a-Ta25.6Sc4.2O70.2; ML-r2SCAN+rVV10 (remark: a learned potential made the glass); density 7.25 g/cm³
amorphous Ti46P20Sc21Co13; ML-r²SCAN (remark: a learned potential made the glass); density 4.57 g/cm³
a-IGO (Ga:In = 83:17); ML-r2SCAN+rVV10 (remark: a learned potential made the glass); density 5.57 g/cm³
amorphous germanium-silicon-selenium (15 at.% Ge, 26 at.% Si and 59 at.% Se); ML-r2SCAN+rVV10 (remark: a learned potential made the glass); density 3.69 g/cm³